ML-r²SCAN gives BaZrSeO6 (space group No. 163) a m_e* of 0.82 mₑ. ML-r²SCAN predicts that EuYF6 (space group Fm-3m) has a m_e* of 19.0 mₑ. ML-r²SCAN predicts that BaCaCoH4 (space group No. 204) has a m_e* of 1.33 mₑ. ML-r²SCAN predicts that Ir2W3O12 (space group No. 35) has a m_e* of 1.20 mₑ. ML-r²SCAN gives MgGa2GeN4 (space group No. 121) a m_e* of 0.219 mₑ. ML-r²SCAN predicts that BaZnSiS4 (space group No. 40) has a m_e* of 0.59 mₑ. ML-r2SCAN+rVV10 gives NaRuCl6 (space group R-3m) a m_e* of 4.6 mₑ. ML-r2SCAN+rVV10 gives Ca3SeSCl2 (space group No. 9) a m_e* of 0.73 mₑ. ML-r2SCAN+rVV10 predicts that Na2Mg3Cl8 (space group No. 12) has a m_e* of 0.41 mₑ. ML-r²SCAN gives NaLi7Mg48Sc8O64 (space group I4/mmm) a m_e* of 1.11 mₑ. ML-r²SCAN predicts that CuGdAs2O7 (space group No. 5) has a m_e* of 0.44 mₑ. ML-r²SCAN predicts that SrMg7H2I2N4 (space group No. 166) has a m_e* of 0.43 mₑ. ML-r²SCAN gives CaNdNaF6 (space group No. 22) a m_e* of 0.76 mₑ. ML-r2SCAN+rVV10 predicts that RbEuBr3 (space group No. 140) has a m_e* of 0.39 mₑ. ML-r2SCAN+rVV10 predicts that MgGd2Br6 (space group No. 12) has a m_e* of 5.1 mₑ. ML-r2SCAN+rVV10 predicts that C17H20O3 (space group No. 2) has a m_e* of 8.4 mₑ. ML-r2SCAN+rVV10 gives Cs4K3Sb3Te2 (space group No. 194) a m_e* of 0.43 mₑ. ML-r²SCAN predicts that Li6Gd2UAl3N9 (space group P-1) has a m_e* of 10.5 mₑ. ML-r2SCAN+rVV10 gives C4H4Br2O2 (space group No. 61) a m_e* of 3.6 mₑ. ML-r²SCAN gives Ba4Ta2O9 (space group No. 150) a m_e* of 1.19 mₑ. ML-r²SCAN predicts that BiInO3 (space group R-3) has a m_e* of 0.87 mₑ. ML-r²SCAN predicts that CaCO3 (space group No. 62) has a m_e* of 1.34 mₑ. ML-r²SCAN predicts that LiPoO2Cl (space group No. 11) has a m_e* of 0.96 mₑ. ML-r2SCAN+rVV10 gives CdZnIn4Se8 (space group F-43m) a m_e* of 0.097 mₑ. ML-r²SCAN predicts that HgAl2S4 (space group No. 13) has a m_e* of 0.35 mₑ. ML-r²SCAN gives PtSiS4 (space group No. 109) a m_e* of 0.59 mₑ. ML-r2SCAN+rVV10 gives Mg3Te2S (space group P3m1) a m_e* of 0.266 mₑ. ML-r²SCAN gives Ca6Al7O16F (space group No. 2) a m_e* of 0.50 mₑ. ML-r2SCAN+U predicts that Zr3ZnFeNi2F21 (space group No. 148) has a m_e* of 48 mₑ. ML-r2SCAN+rVV10 predicts that C2H5N9O (space group No. 14) has a m_e* of 9.3 mₑ. ML-r²SCAN gives AgZn2GaSe4 (space group No. 121) a m_e* of 0.121 mₑ. ML-r2SCAN+rVV10 gives NaBaO(OH) (space group P21) a m_e* of 0.51 mₑ.